Surrogate-model predictions

ML-predicted r2SCAN+rVV10 run on YGe (001) (Cmcm) deposited on SrMg₂Sb₂ (0001) (P3̄m1) (remark: this method failed a lab check: work of separation) finished: interfacial work of separation = 1.14 J/m2